{"compound": "SrGe3Si4", "space_group": "R-3m, #166", "method": "ML-r2SCAN meta-GGA", "bulk resistivity × electron mean free path [×10⁻¹⁶ Ω m²]": 164}
{"compound": "Pd4Cu3Zn", "space_group": "I4/mmm, #139", "method": "ML-r2SCAN meta-GGA", "ε2^inter(1.25 eV)": 33.7}
{"compound": "CsPaBr4", "space_group": "C2/m, #12", "method": "ML-r2SCAN+rVV10", "hole effective mass along c [m₀]": 6.9}
{"compound": "PtCuSi", "space_group": "P-62m", "method": "ML-r2SCAN meta-GGA", "mean-field ordering temperature [K]": 114}